formula & method & remark & estimated optical band gap E$_g$ from the Tauc plot [eV] \\
\hline
Ge$_9$Si$_{55}$As$_{36}$ glass (at.%) & ML-r2SCAN with HSE06's shift & a learned potential made the glass; this method failed a lab check & 1.24 \\